Predictions of a model fitted to DFT for possibly hypothetical materials (not calculations)

We ran ML-r²SCAN with hybrid band edges on a Be0.8Zr0.2O1.2/1L WSe2 stack (remark: a learned potential made the glass; this method failed a lab check) and found that its conduction band offset (barrier for electrons) is 2.31 eV.
We ran ML-r²SCAN with hybrid band edges on a Ca0.5Zr0.5O1.27N0.32/1L MoSe2 stack (remark: a learned potential made the glass; this method failed a lab check) and found that its conduction band offset (barrier for electrons) is 2.54 eV.